ML-r2SCAN gives Al6Ca2SrC6(10-12) (#164) a meta-GGA (r2SCAN) adsorption energy for *H of -1.0 eV.